Machine-learning estimates, not calculations

Task: estimate the estimated r2SCAN+rVV10 result for an orthorhombic Cu₃Sn(001)/rock-salt NbN(100) junction.
Answer: interfacial work of separation 1.34 J/m²

Task: estimate the estimated r2SCAN+rVV10 result for a tetragonal Sn(110)/hexagonal AlB₂(0001) junction.
Answer: interfacial work of separation 1.34 J/m²

Task: estimate the estimated r2SCAN+rVV10 result for P-3m1 MgI2(0001) on P63mc InN(0001)A.
Answer: interfacial work of separation 0.23 J/m²

Q: What does estimated r2SCAN+rVV10 give for an orthorhombic CaCl₂(110)/hexagonal PbI₂(0001) junction?
A: The interfacial work of separation is 0.14 J/m².

Q: What does estimated r2SCAN+rVV10 give for a tetragonal MoO₂(100)/tetragonal VNi₃(112) junction?
A: The interfacial work of separation is 2.52 J/m².

Q: What does estimated r2SCAN+rVV10 give for a hexagonal Sm(0001)/tetragonal CuGaS₂(101) junction (remark: this method failed a lab check: work of separation)?
A: The interfacial work of separation is 2.54 J/m².

Task: estimate the estimated r2SCAN+rVV10 result for Bi(0001) deposited on wurtzite-structured ZnO(11−20) (remark: this method failed a lab check: a work of adhesion's change between two substrates).
Answer: interfacial work of separation 0.53 J/m²

Task: estimate the estimated r2SCAN+rVV10 result for a hexagonal Ta₂GaC(0001)/orthorhombic FeAl₆(001) junction.
Answer: interfacial work of separation 4.15 J/m²

Task: estimate the estimated r2SCAN+rVV10 result for a tetragonal MnIr(112)/orthorhombic V₂B₃(010) junction.
Answer: interfacial work of separation 4.77 J/m²

Q: What does estimated r2SCAN+rVV10 give for Fe(110) deposited on ζ-Fe2N-structured V₂C(110) (remark: this method has passed no lab check, and failed one on pairs that react)?
A: The interfacial work of separation is 4.71 J/m².

Q: What does estimated r2SCAN+rVV10 give for a face-centered cubic Rh(111)/orthorhombic PdGe(011) junction?
A: The interfacial work of separation is 3.17 J/m².

Q: What does estimated r2SCAN+rVV10 give for P4/nmm LaOF(100) on I4/mmm Ba2SnO4(001)?
A: The interfacial work of separation is 0.63 J/m².

Task: estimate the estimated r2SCAN+rVV10 result for P63/mmc Tm(10-10) on Immm Na2PtO2(011) (remark: this method failed a lab check: work of separation).
Answer: interfacial work of separation 1.33 J/m²

Q: What does estimated r2SCAN+rVV10 give for P6/mmm YB2(10-11) on Fm-3m Pt(111)?
A: The interfacial work of separation is 4.2 J/m².

Q: What does estimated r2SCAN+rVV10 give for a tetragonal NbRu(101)/A15 Nb₃Te(100) junction?
A: The interfacial work of separation is 3.91 J/m².

Task: estimate the estimated r2SCAN+rVV10 result for a tetragonal Ba₃In₂O₆(001)/orthorhombic ThS₂(100) junction.
Answer: interfacial work of separation 0.39 J/m²

Task: estimate the estimated r2SCAN+rVV10 result for a monoclinic TaAs₂(10-1)/α-Ti₃AlC₂(0001) junction.
Answer: interfacial work of separation 3.37 J/m²

Task: estimate the estimated r2SCAN+rVV10 result for a cubic HfRu(110)/hexagonal Ru₂B₃(10-11) junction.
Answer: interfacial work of separation 4.84 J/m²

Task: estimate the estimated r2SCAN+rVV10 result for a face-centered cubic Au(111)/MgCu2-type YNi₂(111) junction.
Answer: interfacial work of separation 3.18 J/m²

Task: estimate the estimated r2SCAN+rVV10 result for P212121 ZnO2H2(101) on Fm-3m SrSe(100).
Answer: interfacial work of separation 0.51 J/m²

Q: What does estimated r2SCAN+rVV10 give for Pnma NiGe(101) on Fm-3m PtIn2(111)?
A: The interfacial work of separation is 1.89 J/m².

Q: What does estimated r2SCAN+rVV10 give for an orthorhombic Ir₂Si(001)/tetragonal BaTe₃(001) junction (remark: this method failed a lab check: work of separation)?
A: The interfacial work of separation is 1.96 J/m².

Task: estimate the estimated r2SCAN+rVV10 result for an orthorhombic AlGaN₂(100) [wurtzite (11-20)]/rhombohedral IrF₃(01-12) junction.
Answer: interfacial work of separation 2.58 J/m²

Q: What does estimated r2SCAN+rVV10 give for a hexagonal ZrB₂(10-11)/monoclinic Pt₃Si(10-1) junction?
A: The interfacial work of separation is 3.61 J/m².